* (110)-oriented monoclinic B17H28C17O4 surface in Cc: ML-r²SCAN surface energy 0.14 J/m²
* tetragonal samarium orthoaluminate in I4/mcm, neutral samarium-site vacancy (V_Sm), Sm-rich chemical potentials: ML-r²SCAN formation enthalpy 13.61 eV
* (11-1)-oriented triclinic Lu6Ta2AlBiO16 surface in P1: ML-r²SCAN surface energy 1.09 J/m²
* monoclinic Na2Te3Si3 in C2/m: ML-r²SCAN (remark: without LO-TO splitting) highest phonon wavenumber at q = 0 (without LO–TO splitting) 455 cm⁻¹
* amorphous Si82B11Sn7 oxide: ML-r2SCAN with HSE06's shift (remark: a learned potential made the glass; this method failed a lab check) predicted band gap energy by the Tauc method 5.75 eV
* tetragonal Ca4Al2N in I41/amd, neutral nitrogen-site vacancy (V_N), N-rich chemical potentials: ML-r²SCAN formation enthalpy 3.33 eV
* orthorhombic ScNi2Sn in Pmma: ML-r²SCAN free-carrier plasma frequency 3.88 eV
* SrMoO4(112) with a CuAu(101) overlayer: ML-r2SCAN+rVV10 with HSE06 band edges Schottky barrier to the conduction band 1.38 eV
* orthorhombic strontium gallium sulfide in Fddd, gallium-on-sulfur antisite (Ga_S): ML-DD-RSH-CAM (remark: further charges may be stable) acceptor ionization energy (−1/0) 3.18 eV
* Na4ScRh3O8 in R-3m: ML-r²SCAN clamped-ion dielectric permittivity ε(∞) 5.19
* junction between ZnSTe (50% Te) and Al0.25Ga0.75As0.5P0.5 grown on GaAs(001): ML-HSE06+SOC (remark: this method failed a lab check) CBM of the second layer relative to the first layer -0.15 eV
* Rb2CuHCl6 in I4/mmm: ML-r2SCAN+rVV10 hole effective mass m_p* 1.63 m_e
* Al-terminated Ta2AlC(0001) with an Ag(001) overlayer: ML-r2SCAN+rVV10 (remark: this method failed a lab check) interfacial work of separation 2.67 J/m²
* (10-10)-oriented hexagonal GdNi4B surface in P6/mmm: ML-r²SCAN E_ads(O) from r2SCAN -2.13 eV
* non-crystalline Ta2O5-GeO2-BaO (43.9 mol% Ta2O5 and 11.5 mol% BaO, balance GeO2): ML-r²SCAN (remark: a learned potential made the glass) static relative permittivity 13.8
* Au(111) on LiF(110) (rock salt structure): ML-r2SCAN+rVV10 with HSE06 band edges Schottky barrier to the conduction band 6.57 eV